Estimated by a model fitted to DFT

hexagonal aluminum nitride (10-10) with an α-MoB(001) overlayer
functional: ML-predicted r2SCAN+rVV10
remark: this method failed a lab check: work of separation
work of separation (WoS): 2.24 J m-2

Fm-3m Pd(100) on Pnma GdScO3(100)
functional: ML-predicted r2SCAN+rVV10
remark: this method failed a lab check: work of separation
work of separation (WoS): 2 J m-2

hexagonal Ta2GaC(0001) with a L10 NbIr(101) overlayer
functional: ML-predicted r2SCAN+rVV10
work of separation (WoS): 5.22 J m-2

cubic FeNi3(110) with a hexagonal vanadium aluminum carbide (0001) overlayer
functional: ML-predicted r2SCAN+rVV10
work of separation (WoS): 5.54 J m-2

I4/m Ti5Se4(110) on P63/mmc NiAs(10-11)
functional: ML-predicted r2SCAN+rVV10
work of separation (WoS): 1.49 J m-2

P63/mmc Zr2InN(0001) on Fd-3m CoAl2O4(111)
functional: ML-predicted r2SCAN+rVV10
remark: this method failed a lab check: work of separation
work of separation (WoS): 2.45 J m-2

hexagonal Nb4AlC3(0001) with a CsCl-type thorium monotelluride (110) overlayer
functional: ML-predicted r2SCAN+rVV10
work of separation (WoS): 2.68 J m-2

cubic carbon(111) with a hexagonal tungsten disulfide (0001) overlayer
functional: ML-predicted r2SCAN+rVV10
work of separation (WoS): 0.77 J m-2